Estimates for ideal, clean interfaces

cubic TiRu(111)/cubic GaSb(110) stack; ML-predicted r2SCAN+rVV10 (remark: this method failed a lab check: work of separation); work of interfacial separation 3 J/m2
cubic ScNiSb(110)/orthorhombic Zn2SnO4(010) [spinel (110)] stack; ML-predicted r2SCAN+rVV10; work of interfacial separation 3 J/m2
cubic TiRu(110)/monoclinic Ta6S(100) stack; ML-predicted r2SCAN+rVV10; work of interfacial separation 4 J/m2
R-3m Ba3Nb2O8(0001) on Fm-3m GeTe(110); ML-predicted r2SCAN+rVV10; work of interfacial separation 0.3 J/m2